# Learned estimates of DFT results for known or invented materials

ML-r2SCAN+rVV10 run on single-layer HfS2 supported on Cr (110) finished: unrelaxed work of separation = 2.41 J/m²
ML-r2SCAN with HSE06 band edges run on FeAs/Ge (110) contact (remark: this method failed a lab check) finished: electron barrier = 0.55 eV
ML-r2SCAN+rVV10 run on In(101) on IrO2(101) (rutile structure) (remark: this method failed a lab check) finished: work of separation = 2.13 J/m²
ML-DFT (r2SCAN) run on Ta2BaN4 [Cc] finished: shear modulus = 20.2 GPa